# Properties predicted by machine learning for known or invented materials

ML-DFT (r2SCAN) gives Ru₂Ag₇GaAl (Imm2, #44) a volume-normalized absorption cross section of a small nanosphere in water (700–1350 nm) of 4.67 μm²/μm³.